Machine-learning estimates, not calculations

platinum(111)/Zr-terminated orthorhombic perovskite-type strontium zirconate (010) interface | estimated r2SCAN+rVV10 (remark: this method failed a lab check: a work of adhesion's change between two substrates) | work of separation: 1.47 J/m²
Pm-3m lanthanum aluminate (110) with a P63/mmc lithium peroxide (11-20) overlayer | estimated r2SCAN+rVV10 | work of separation: 2.2 J/m²